Estimates for ideal, clean interfaces

hexagonal magnesium(0001) with a tetragonal pentamolybdenum trisilicide (101) overlayer by ML-estimated r2SCAN+rVV10 => work of separation 2.37 J/m²
orthorhombic Ag$_3$Sn(001) with an orthorhombic Nb$_2$B$_3$(010) overlayer by ML-estimated r2SCAN+rVV10 => work of separation 3.03 J/m²
hexagonal carbon(0001) with a trigonal Ti$_3$O(0001) overlayer by ML-estimated r2SCAN+rVV10 => work of separation 1.9 J/m²
magnesium(0001) in contact with FeB-structured titanium monosilicide (210) by ML-estimated r2SCAN+rVV10 (remark: this method has passed no lab check, and failed one on pairs that react) => work of separation 1.65 J/m²
cubic boron nitride (111)B with a rhombohedral Bi$_2$Te$_2$Se(0001) overlayer by ML-estimated r2SCAN+rVV10 => work of separation 0.68 J/m²
cubic Sc$_3$InN(100) with a cubic ThGe(100) overlayer by ML-estimated r2SCAN+rVV10 => work of separation 3.04 J/m²
cubic copper(I) iodide (111)B with a rhombohedral thallium antimony telluride (0001) overlayer by ML-estimated r2SCAN+rVV10 => work of separation 0.25 J/m²
hexagonal scandium diboride (11$\bar{2}$0) with a cubic YPt$_3$(100) overlayer by ML-estimated r2SCAN+rVV10 => work of separation 4.8 J/m²